A fitted model's guesses for possibly hypothetical materials:

[ML-DFT (r2SCAN)] V2FeNi5Pd10 intermetallic (P2/m, #10): predicted band gap = 0.00 eV
[ML-r2SCAN+rVV10] FeNiPdSe3 (iron nickel palladium selenide) (P21/m, #11): predicted band gap = 0.00 eV
[ML-DFT (r2SCAN)] KLiNb6C8O24 (R3m, #160): predicted band gap = 0.37 eV
[ML-DFT (r2SCAN)] Tc2AlB2 (Pmmn): predicted band gap = 0.00 eV
[ML-DFT (r2SCAN)] Hf6RuIn2 intermetallic (P-62m, #189): predicted band gap = 0.00 eV
[ML-DFT (r2SCAN)] Ba6Ge6Ru2Rh (P-62m): predicted band gap = 0.00 eV
[ML-DFT (r2SCAN)] Ta17FeGe3Ru4Rh15 (Pmmm, #47): predicted band gap = 0.00 eV
[ML-DFT (r2SCAN)] PdCuGa2 intermetallic (P4/mmm, #123): predicted band gap = 0.00 eV
[ML-DFT (r2SCAN)] Li12Nb2InNi3O18 (C2, #5): predicted band gap = 0.69 eV
[ML-DFT (r2SCAN)] Zr2Se2S (Immm, #71): predicted band gap = 0.00 eV
[ML-r2SCAN+rVV10] Li5H29I2O24 (P-1): predicted band gap = 3.13 eV
[ML-r2SCAN+rVV10] SnRbAlTe3Se (P3m1, #156): predicted band gap = 0.15 eV